- Na2La2AgN2 (P63/mmc): ML-r2SCAN meta-GGA resistivity at 300 K 32.0 μΩ cm